Q: What does ML-r2SCAN meta-GGA give for PbTiWO6 (space group P-31c)?
A: The cohesive energy Ec including the spin-orbit interaction is 5.85 eV per atom.